Estimated by a model fitted to DFT

With ML-estimated r2SCAN+rVV10, we obtain for R-3 CaSnO3(10-14) on P-4m2 HgCdTe2(100) [zincblende (110)] an interface separation energy of 0.56 J/m2.
With ML-estimated r2SCAN+rVV10, we obtain for V(110) [Im-3m]/ZnAl2O4(110) [Fd-3m] (remark: this method failed a lab check: work of separation) an interface separation energy of 2.61 J/m2.
With ML-estimated r2SCAN+rVV10, we obtain for Ba(110) on NiSi2(111) (fluorite structure) (remark: this method has passed no lab check, and failed one on pairs that react) a work of interfacial separation per unit area of 1.96 J/m2.
With ML-estimated r2SCAN+rVV10, we obtain for Ru(0001) on V-ended V3Si(111) (A15 structure) (remark: this method has passed no lab check, and failed one on pairs that react) a work of interfacial separation per unit area of 5.18 J/m2.
Calculations on P4/mbm Hf3Si2(110) on I4/mcm CuAl2(211) with ML-estimated r2SCAN+rVV10 yield an interface separation energy of 3.69 J/m2.
With ML-estimated r2SCAN+rVV10, we obtain for Pd(100) [Fm-3m]/PbBrF(001) [P4/nmm] (remark: this method failed a lab check: work of separation) an interface separation energy of 0.77 J/m2.
With ML-estimated r2SCAN+rVV10, we obtain for Ti2O(01-11) [P-3m1]/Ge2As2Te5(0001) [P-3m1] (remark: this method failed a lab check: work of separation) an interface separation energy of 1.54 J/m2.
With ML-estimated r2SCAN+rVV10, we obtain for the ZnTiO3(10−14) (ilmenite structure)–Ca(001) interface (remark: this method failed a lab check: a work of adhesion's change between two substrates) a work of interfacial separation per unit area of 2.1 J/m2.
Calculations on Li(111) [Im-3m]/Na3P(10-10) [P6_3/mmc] with ML-estimated r2SCAN+rVV10 (remark: this method failed a lab check: work of separation) yield an interface separation energy of 0.83 J/m2.
With ML-estimated r2SCAN+rVV10, we obtain for WB(001) [I4_1/amd]/LaBi(100) [Fm-3m] an interface separation energy of 1.73 J/m2.
With ML-estimated r2SCAN+rVV10, we obtain for Pm-3m CsAu(110) on F-43m AlAs(110) an interface separation energy of 0.73 J/m2.
Calculations on Cr3C2(001) [Pnma]/CaNb2O6(100) [Pbcn] with ML-estimated r2SCAN+rVV10 (remark: this method failed a lab check: work of separation) yield an interface separation energy of 0.87 J/m2.